Surrogate-model predictions

LaOBr(001) with a HgCdTe2(001) [zincblende (100)] overlayer / estimated r2SCAN+rVV10 / work of separation per unit area: 0.17 J m-2